Estimated by a model fitted to DFT

When a nearest-neighbor $\mathrm{H_{i}}$–$\mathrm{Si_{O}}$ pair in wurtzite zinc monoxide is calculated with ML-HSE, the binding energy of the complex (positive means attraction) for ($\mathrm{Si_{O}}$-$\mathrm{H_{i}}$)$^{+5}$ formed from $\mathrm{Si_{O}}^{+4}$ + $\mathrm{H_{i}}^{+1}$ is -1.1 eV.

We ran estimated HSE on a nearest-neighbor $\mathrm{O_{i}}$–$\mathrm{Ba_{Hf}}$ pair in baddeleyite-type hafnium(IV) oxide and found that its binding energy of the complex (positive means attraction) for Fermi level in the middle of the gap is 0.25 eV.

We ran surrogate HSE on a nearest-neighbor $\mathrm{Sn_{Si}}$–$\mathrm{Al_{C}}$ pair in 4H-carborundum and found that its binding energy of the complex (positive means attraction) for ($\mathrm{Al_{C}}$-$\mathrm{Sn_{Si}}$)$^{+1}$ formed from $\mathrm{Al_{C}}^{+1}$ + $\mathrm{Sn_{Si}}^{0}$ is 0.33 eV.

When a nearest-neighbor $\mathrm{Fe_{i}}$–$\mathrm{Cr_{i}}$ pair in diamond cubic elemental silicon in Fd$\bar{3}$m, #227 is calculated with ML-HSE, the binding energy of the complex (positive means attraction) for neutral pair from neutral constituents is 0.56 eV.

When a nearest-neighbor $\mathrm{Zn_{Ga}}$–$\mathrm{Li_{Ga}}$ pair in zinc blende gallium monophosphide in F$\bar{4}$3m, #216 is calculated with estimated HSE, the binding energy of the complex (positive means attraction) for ($\mathrm{Li_{Ga}}$-$\mathrm{Zn_{Ga}}$)$^{0}$ formed from $\mathrm{Li_{Ga}}^{0}$ + $\mathrm{Zn_{Ga}}^{-1}$ + h⁺ is 0.36 eV.

We ran ML-estimated HSE on a nearest-neighbor $\mathrm{O_{i}}$–$\mathrm{Cl_{i}}$ pair in cubic diamond (carbon) and found that its binding energy of the complex (positive means attraction) for ($\mathrm{Cl_{i}}$-$\mathrm{O_{i}}$)$^{+1}$ formed from $\mathrm{Cl_{i}}^{+1}$ + $\mathrm{O_{i}}^{0}$ is 2.16 eV.

When Lu on Ga's site next to a vacancy of Ga in wurtzite GaN in P63mc is calculated with ML-estimated HSE, the binding energy of the complex (positive means attraction) for ($\mathrm{Lu_{Ga}}$-$\mathrm{V_{Ga}}$)$^{-3}$ formed from $\mathrm{Lu_{Ga}}^{0}$ + $\mathrm{V_{Ga}}^{-3}$ is 0.51 eV.

When a nearest-neighbor $\mathrm{N_{i}}$–$\mathrm{F_{S}}$ pair in 2H-moly disulfide in P6$_{3}$/mmc, #194 is calculated with ML-predicted HSE, the binding energy of the complex (positive means attraction) for Fermi level in the middle of the gap is 1.32 eV.